A machine-learned model estimated all of the following values to approximate the stated functional; they are not calculations or measurements. Some random noise has been added.

The ML-r2SCAN value of the segregation energy per dopant atom for the Cu interstitial at an interface site in the Sc2Pt (relaxed from COD 2106085)/Si(001) stack (remark: an idealized interface) is -1.82 eV.
As for amorphous Sc0.9Al0.1O1.5 on Si(001) with an interstitial C atom at the interface (remark: an idealized interface; a learned potential made the glass), the dopant segregation energy (best interface site relative to the semiconductor interior, negative if the interface is preferred) with ML-r2SCAN comes out at about -1.4 eV.
For reference, the ML-r2SCAN dopant segregation energy (positive if the dopant prefers the semiconductor interior to every interface site) for Cr at an interstitial site where YC2 meets Si(110) (remark: an idealized interface) is about -1.4 eV.
The table lists the ML-r2SCAN bulk-to-interface segregation energy for interstitial B located at the Si(110)/VN boundary (remark: an idealized interface) as -3.32 eV.
For interstitial Cr at the Si(001) face beneath a layer of VRh (remark: an idealized interface), the dopant segregation energy (positive if the dopant prefers the semiconductor interior to every interface site) at the ML-r2SCAN level of theory is -1.41 eV.
Estimated segregation energy (minimum dopant energy over interface sites minus its energy within the semiconductor) for a substitutional Se atom at the SiGe(110) face beneath a layer of Sn (remark: an idealized interface) (ML-r2SCAN): -2.2 eV.
In the ML-r2SCAN description of Ag at an interstitial site where LaZn (relaxed from COD 9008827) meets Si(001) (remark: an idealized interface), the dopant segregation energy (positive if the dopant prefers the semiconductor interior to every interface site) is -2.7 eV.
This section concerns the amorphous Lu0.8Nb0.2O1.7/Ge(001) interface with the Be_Ge substitutional defect (remark: an idealized interface; a learned potential made the glass), whose interface segregation energy (referenced to the dopant inside the semiconductor, negative if the best interface site attracts it) in ML-r2SCAN is about -1.9 eV.
The entry for an interstitial Na atom at the junction of La and Ge(111) (remark: an idealized interface) records the ML-r2SCAN interface segregation energy as -1.0 eV.
The entry for an interface between Mo3Ge and Si(001) containing the Te-on-Si substitution (remark: an idealized interface) records the ML-r2SCAN energy of segregation (dopant at the optimal interface site minus dopant in the semiconductor) as about -2.4 eV.
The short answer is that the ML-r2SCAN energy of segregation (dopant at the optimal interface site minus dopant in the semiconductor) for an interstitial Pd atom at the buried interface of WB-covered Si(110) (remark: an idealized interface) is -1.8 eV.
Question: For the Sc5Si3/Si(111) heterointerface hosting Na at an interstitial site (remark: an idealized interface), what is the best-site segregation energy in ML-r2SCAN? Answer: about -0.86 eV.
In this work, the bulk-to-interface segregation energy for the LaZn4/Si(001) heterointerface hosting substitutional Bi (remark: an idealized interface) at the ML-r2SCAN level is -1.3 eV.
Q: What is the ML-r2SCAN solute segregation energy (energy with the dopant at its preferred interface site less that with it in the semiconductor) for ScCo on Si(110) with an extra Zn atom between lattice sites at the interface (remark: an idealized interface)? A: -2.7 eV.
The ML-r2SCAN segregation energy (final minus initial energy as the dopant leaves the semiconductor interior for the best interface site) for a single H interstitial at the interface between amorphous ScTaO4 and Si(001) (remark: an idealized interface; a learned potential made the glass) is -1.2 eV.
